Estimates for ideal, clean interfaces

ML-r²SCAN+rVV10 gives the LiAlO₂ (100)/Os (0001) interface (remark: this method failed a lab check: a work of adhesion's change between two substrates) a work of separation of 0.69 J m⁻².
ML-r²SCAN+rVV10 predicts that a film of monoclinic Hf₂Te (001) on cubic Laves phase PrPt₂ (100) has a work of separation of 1.97 J m⁻².
ML-r²SCAN+rVV10 predicts that a film of hexagonal AuSn (0001) on hexagonal Pt₂Si₃ (0001) has a work of separation of 1.6 J m⁻².
ML-r²SCAN+rVV10 gives Fm-3m PbTe(100) on Cmc21 K2S3(010) a work of separation of 0.39 J m⁻².